Estimated by a model fitted to DFT

* cubic In₂O₃, beryllium–vacancy complex (Be_In–V_In): ML-predicted HSE06 complex binding energy ((Be_In–V_In)⁰ formed from Be_In⁰ + V_In⁰, energy cost of separating the pair) 1.2 eV
* YF3 (Pnma), Cu migration by the interstitial mechanism, orthorhombic, charge 0: ML-predicted HSE06 migration barrier 0.72 eV